Approximate values: calculated results with some random noise added.

Using approximate hybrid DFT (HSE06), we find that the binding energy (energy cost of separating the pair) for Be(Ga)′ + V(Ga)′ + 2 h⁺ → (Be(Ga)-V(Ga))× for a gallium vacancy adjacent to beryllium replacing gallium in CuAu-I ordered In₀.₅Ga₀.₅As (P4̄m2, modeled as an ordered alloy) (remark: Be_Ga–v_Ga(0) can rearrange into a lower defect; the host may rearrange around Be_Ga–v_Ga(0); Be_Ga–v_Ga can rearrange into a lower defect; v_Ga can rearrange into a lower defect) is about -0.11 eV.
The approximate DFT (r2SCAN) value of the segregation energy from bulk AlN for AlN on (0001) GaN with O substitution for N at the interface (0.71×10¹⁴ atoms/cm²) is about 0.05 eV.
We report the approximate DFT (r2SCAN) segregation energy from bulk Si₀.₇₅Ge₀.₂₅ for Se in place of Ge or Si at the interface of Si0.75Ge0.25 on Si(001) (0.84×10¹⁴ per cm²) (remark: the alloy is an ordered stand-in) as -0.01 eV.
Approximate hybrid DFT (HSE06) puts the segregation energy from bulk Si₀.₅Ge₀.₅ for C in place of Ge or Si at the interface of Si0.5Ge0.5 on Si(111) (1.95×10¹⁴ per cm²) (remark: the alloy is an ordered stand-in) at about -0.08 eV.
Note on the P-doped a-Ni₀.₅₀Si₀.₅₀/Si contact (sample 3, dopant on Si site 1 in plane 3, with 4 Si neighbors): ΦBn shift with approximate r2SCAN (VASP, relaxed) is -1.0 eV.
For diffusion of interstitial germanium in boron nitride (P6₃/mmc, hexagonal, 2+ charge state), the approximate DFT (r2SCAN) migration barrier within the (0 0 1) plane is about 0.3 eV.
Note that the approximate hybrid DFT (HSE06) binding energy (energy cost of separating the pair) for neutral defects for Ge on Si's site next to S on C's site in 4H-SiC (P63mc) is -0.8 eV.
Density functional theory with approximate PBE0 puts the binding energy (energy cost of separating the pair) for Hf(Al)• + Hf(Al)• → (Hf(Al)-Hf(Al))•• for Hf on Al's site next to Hf on Al's site in wurtzite AlN (P63mc) at -0.38 eV.
If you need the binding energy (energy cost of separating the pair) for neutral defects for a germanium vacancy adjacent to antimony replacing germanium in tetragonal germanium oxide (remark: the host may rearrange around Sb_Ge–v_Ge(0); v_Ge(0) can rearrange into a lower defect; the host may rearrange around v_Ge(0); v_Ge can rearrange into a lower defect), approximate hybrid DFT (HSE06) gives about 3.5 eV.
The predicted work of separation for a Mo(110)/Ti-terminated Ti₃SiC₂(0001) stack, using approximate r2SCAN+rVV10, is about 4.9 J m-2.
Using approximate r2SCAN with HSE06 band edges, we find that the electron Schottky barrier for TiPt3 on SiGe(110) (remark: this method failed its lab check) is about 0.39 eV.
In this work, the binding energy (energy cost of separating the pair) for neutral defects for magnesium replacing zinc adjacent to lithium replacing zinc in zincite (zinc(II) oxide) (remark: a level of Li_Zn(0) may be missing; Li_Zn probably holds its hole too weakly here) at the approximate hybrid DFT (HSE06) level is about 0.09 eV.
With approximate DFT (r2SCAN), the energy required to form a vacancy for vacancy-mediated vanadium diffusion on the gold sublattice in gold (Fm3̄m, fcc) is 0.84 eV.
For Mo0.75W0.25Se2 on WTeS, the conduction band offset of Mo₀.₇₅W₀.₂₅Se₂ with respect to WTeS at the approximate r2SCAN+rVV10 with HSE06 band edges level of theory is 0.32 eV.
For Cl on O's site next to Fe on Ga's site in β-Ga2O3 (C2/m), the binding energy (energy cost of separating the pair) for Cl(O)• + Fe(Ga)′ → (Cl(O)-Fe(Ga))× expected from approximate hybrid DFT (HSE06) is about 0.6 eV.
The approximate hybrid DFT (HSE06) peak energy of the highest guest-atom jump for N migration by the vacancy mechanism in GaP (F-43m, zinc-blende, on P's site, paired with a vacancy of P, charge -1) is 2.4 eV.
The table lists the approximate hybrid DFT (HSE06) binding energy (energy cost of separating the pair) for neutral defects for a substitutional platinum dopant adjacent to a substitutional gallium dopant in diamond cubic silicon (Fd3̄m) as about 0.95 eV.
